Approximate values from a learned model for real and hypothetical materials (not calculations)

Cd$_{3}$Se$_{16}$VZn$_{12}$ (R3m, no. 160), at a temperature of 300 K by ML-r2SCAN → isotopically pure κ$_{ph}$ 6.8 W/mK